# Approximate values from a learned model for real and hypothetical materials (not simulated directly)

When Sr2TiN2Br2 in C2/m is calculated with ML-r²SCAN + spin-orbit coupling, the conduction spin splitting coefficient α is 0.000 eV Å. When CdBeGe2As4 in I-4 is calculated with ML-r²SCAN + spin-orbit coupling, the conduction spin splitting coefficient α is 0.121 eV Å.